ML estimates for materials that may not exist

glassy Al2O3-HfO2-Y2O3-Ta2O5 (molar ratio 40.3:38.7:13.7:7.3) by ML-r²SCAN with HSE06's shift (remark: a learned potential made the glass; this method failed a lab check) => predicted Tauc bandgap E_g 5.32 eV
RuO2(100)/AgInO2(01-12), lattice match 2 by ML-r²SCAN+rVV10 (remark: this method failed a lab check) => work of separation 1.10 J m⁻²
SrBiBSe4 in C2/m, monoclinic, Se(B), at the chemical potential limit most favorable to the defect by ML-r²SCAN+rVV10 with HSE06 band edges (remark: further charges may be stable) => formation energy (E_F = E_g/2) 0.97 eV
YTi5Mo6N13 in P1, triclinic by ML-r²SCAN => intrinsic resistivity at 300 K 148 μΩ·cm
Ti3Pt on a diamond(111) substrate by ML-r²SCAN with HSE06 band edges (remark: this method failed a lab check) => Schottky barrier to the conduction band 3.85 eV
Sr2Ca6La4Bi15 in P4mm, tetragonal by ML-r²SCAN+rVV10 => shear modulus of elasticity 23.7 GPa
Ba5V4O15 in P-3m1, trigonal, Va(V)^0, vanadium chemical potential at its upper limit by ML-r²SCAN => formation energy 11.59 eV
SrB2C2 in I4/mcm, tetragonal, (101) surface plane, from the bulk band edges by ML-r²SCAN => IP 3.90 eV
amorphous Si27Se48Te25 by an ML model of a learned potential => ρ 3.64 g/cm3
Mo2CoNi2 in Immm, orthorhombic by ML-r²SCAN => intrinsic resistivity at 300 K 24.1 μΩ·cm
Cu2CdSnTe4 in I-42m by ML-r²SCAN+rVV10 => predicted E_g 0.13 eV
CdC2 in Pa-3, cubic, at a temperature of 300 K by ML-r²SCAN => isotopically pure lattice thermal conductivity 9.2 W m-1 K-1